Compound, Space group, Theory, Estimated minimum direct energy gap [eV]
K6Na3AgCl10, "Immm, no. 71", ML-HSE06 hybrid DFT, 4.88
SrSO4, "Pnma, no. 62", ML-HSE06 hybrid DFT, 8.17
Pb6Si5O12, "I-43m, no. 217", ML-HSE06 hybrid DFT, 2.20
NaGdCo2Te2O11, "Cmcm, no. 63", ML-r2SCAN meta-GGA, 1.40
C19H18N2, P-1, ML-HSE06 hybrid DFT, 3.48
K3Lu3CuReTeO13, "P-1, no. 2", ML-r2SCAN meta-GGA, 0.81
SrAg2S2, R-3m, ML-r2SCAN meta-GGA, 1.19
Li6SeSCl2, "P1, no. 1", ML-HSE06 hybrid DFT, 4.76